Values estimated by a neural network for known or invented materials (not simulated directly)

Q: What does ML-r2SCAN+U give for perovskite NiYbO$_3$ in P2$_1$/c, No. 14?
A: The shear modulus is 89 GPa.